ML estimates for possibly hypothetical materials (not first-principles results)

When monoclinic Cd16ZnBe7O24 (Pm) is calculated with ML-r2SCAN, of the electrons alone, at long wavelengths, the birefringence δ is 0.036. We ran ML-r2SCAN on Ca4Ga6Pb3SO16 (Cm) and found that its below-gap reflectance is 0.111.